Machine-learned estimates follow: all values approximate what the named method would give, and none is a calculation or measurement. Some random noise has been added.

Method: ML-estimated HSE06; property: pair binding energy; structure: SiGe (F-43m) with substitutional Sr on the Ge site sitting right next to the V_Si defect (remark: all defects neutral); value: 3.2 eV.
With the ML-estimated HSE06 functional, the association energy (energy released on pairing, with all species neutral) for silicon with interstitial Zn sitting right next to Se substituting for Si works out to 1.41 eV.
The short answer is that the ML-estimated HSE06 full dissociation energy (cost of separating the cluster into a vacancy and individual dopants, all neutral) for a vacancy whose nearest neighbours include two Te and two Sn in germanium is 5.6 eV.
For reference, the ML-estimated HSE06 trap binding energy (last interstitial only, all species neutral, positive if trapped) for interstitial Mo bound to a vacancy whose nearest neighbours include four C in germanium is 4.13 eV.
For Nb occupying one Ge site adjacent to substitutional N on the Si site in SiGe (F-43m) (remark: all defects neutral), we find the ML-estimated HSE06 defect-pair binding energy to be 2.6 eV.
The ML-estimated HSE06 value of the binding energy (cost of moving the two defects far apart, all species neutral) for a pair of adjacent defects in SiGe comprising Ba substituting for Ge and Ru at an interstitial site is 2.8 eV.
Checked the ML-estimated HSE06 binding energy (cost of moving the two defects far apart, all species neutral) for an interstitial S atom and Ru at an interstitial site side by side in silicon and got about 0.56 eV.
For the total cluster binding energy of the dopant-decorated vacancy N2Zn2V in Ge (remark: all defects neutral), ML-estimated HSE06 yields about 5.0 eV.
Note on an extra vanadium atom between lattice sites held at a vacant site bordered by one Ga in substitutional positions in Si (remark: all defects neutral): binding energy of the added interstitial with ML-estimated HSE06 is 2.76 eV.
Estimated sequential binding energy (energy with which the preformed neutral cluster holds one further neutral interstitial) for the O interstitial bound to a cluster of four P substituted next to a vacancy in Ge (ML-estimated HSE06): 1.1 eV.
ML-estimated HSE06 | a cluster of two Ge and two P substituted next to a vacancy in silicon (remark: all defects neutral) | total binding energy | 4.4 eV
ML-estimated HSE06 predicts the neutral-interstitial binding energy for a single Ru interstitial added to the AsV complex in silicon to be 4.3 eV.
The pair dissociation energy (energy needed to split the neutral pair into isolated neutral defects) that ML-estimated HSE06 assigns to Zn substituting for Si next to substitutional Ta on the Si site in silicon is 1.42 eV.
In the ML-estimated HSE06 description of a pair of adjacent defects in SiGe comprising a single Ag interstitial and Zn on the Si sublattice, the neutral binding energy (referenced to the two isolated neutral defects, positive if pairing is favoured) is 1.8 eV.
For a complex of one Al atom in place of a host Ge atom and Se occupying one Ge site at nearest-neighbour separation in Ge, the ML-estimated HSE06 pair binding strength (energy by which the neutral pair lies below its separate neutral constituents) is 1.92 eV.
